Estimates for ideal, clean interfaces

formula; theory; work of separation W_sep [J m⁻²]
R-3m TlBiTe2(0001)/P2_1/c BaO2H2(001) stack; surrogate r²SCAN+rVV10; 0.46